Task: estimate the ML-r2SCAN with HSE06's shift result for amorphous La91Ba9 oxynitride with 43% N (remark: a learned potential made the glass; this method failed a lab check).
Answer: estimated E_Tauc 2.64 eV

Q: What does ML-r2SCAN with HSE06's shift give for non-crystalline Al0.48Hf0.37Y0.15O0.674N0.674 (remark: a learned potential made the glass; this method failed a lab check)?
A: The estimated E_Tauc is 3.70 eV.